Surrogate-model predictions

Q: What does surrogate r2SCAN+rVV10 give for fcc cobalt(100) deposited on tetragonal Rb2CaH4(001) (remark: this method failed a lab check: work of separation)?
A: The work of separation W_sep is 0.66 J/m^2.

Q: What does surrogate r2SCAN+rVV10 give for cubic TiIr3(100) deposited on fcc aluminum(111)?
A: The work of separation W_sep is 5.64 J/m^2.

Q: What does surrogate r2SCAN+rVV10 give for Fm-3m Rh2P(110) on I4/mmm Ba2ZnN2(001) (remark: this method failed a lab check: work of separation)?
A: The work of separation W_sep is 1.26 J/m^2.

Q: What does surrogate r2SCAN+rVV10 give for tetragonal Mo3B2(100) deposited on cubic rubidium calcium fluoride (110) (remark: this method failed a lab check: work of separation)?
A: The work of separation W_sep is 1.13 J/m^2.

Q: What does surrogate r2SCAN+rVV10 give for P41212 SiO2(001) on F-43m BAs(110)?
A: The work of separation W_sep is 1.47 J/m^2.

Q: What does surrogate r2SCAN+rVV10 give for AlB2-type yttrium disilicide (11-20) deposited on Heusler Co2FeGa(111)?
A: The work of separation W_sep is 4.18 J/m^2.

Q: What does surrogate r2SCAN+rVV10 give for Imma Zn2SnO4(101) [spinel (111)] on P21/m V2O5(001)?
A: The work of separation W_sep is 0.55 J/m^2.

Q: What does surrogate r2SCAN+rVV10 give for tetragonal Ta2Ni(110) deposited on tetragonal barium orthostannate (001) (remark: this method failed a lab check: work of separation)?
A: The work of separation W_sep is 2.04 J/m^2.

Task: estimate the surrogate r2SCAN+rVV10 result for orthorhombic zinc orthostannate (001) [spinel (100)] deposited on tetragonal NaMgAs(001).
Answer: work of separation W_sep 1.32 J/m^2

Task: estimate the surrogate r2SCAN+rVV10 result for the interface between strontium(001) and aluminium diboride-type yttrium diboride (10−11) (remark: this method has passed no lab check, and failed one on pairs that react).
Answer: work of separation W_sep 1.3 J/m^2

Q: What does surrogate r2SCAN+rVV10 give for R-3c Zr3O(0001) on Pmmn Cu3Al(001)?
A: The work of separation W_sep is 3.66 J/m^2.

Task: estimate the surrogate r2SCAN+rVV10 result for P-3m1 TiS2(0001) on F-43m ScPdSb(110).
Answer: work of separation W_sep 1.16 J/m^2

Task: estimate the surrogate r2SCAN+rVV10 result for pyrochlore calcium pyrotantalate (110) deposited on monoclinic scandium tantalate (110).
Answer: work of separation W_sep 1.37 J/m^2

Task: estimate the surrogate r2SCAN+rVV10 result for rhombohedral Bi2GeTe4(0001) deposited on rhombohedral Ca2PI(0001).
Answer: work of separation W_sep 0.17 J/m^2

Task: estimate the surrogate r2SCAN+rVV10 result for P-6m2 NbN(10-10) on C2/m CuNbO3(021) (remark: this method failed a lab check: work of separation).
Answer: work of separation W_sep 1.15 J/m^2

Q: What does surrogate r2SCAN+rVV10 give for fcc thorium(110) deposited on orthorhombic SrCaGe(100) (remark: this method failed a lab check: work of separation)?
A: The work of separation W_sep is 1.24 J/m^2.